Within ML-r2SCAN, a (010)-oriented monoclinic Gd<sub>5</sub>Pt<sub>3</sub> surface (C2/c, No. 15) is found to have a surface energy γ of 1.0 J m-2. Within ML-r2SCAN, hexagonal CsC<sub>2</sub>N<sub>3</sub> (P6<sub>3</sub>/m, No. 176) is found to have a CBM effective mass of 1.0 m₀.